Estimates, from a fitted model

Input parameters for Ce4In7Pt2: ML-estimated Poissons ratio = 0.28